ML estimates:

Formula & Symmetry & Theory & Remark & Result \\
\hline
BaNiGa$_6$ & #123 & ML-r²SCAN & - & bulk modulus 70 GPa \\
a-In$_{0.52}$W$_{0.33}$Zn$_{0.15}$O$_{1.92}$ & - & ML-r²SCAN & a learned potential made the glass & static dielectric constant 14.8 \\
a-Si$_{0.47}$Y$_{0.25}$Sr$_{0.15}$Ti$_{0.13}$O$_{1.72}$ & - & ML-HSE & a learned potential made the glass & estimated gap with tail states 4.76 eV \\
LaTiSb$_2$ & #166 & ML-r2SCAN+rVV10 & - & shear modulus 37.5 GPa \\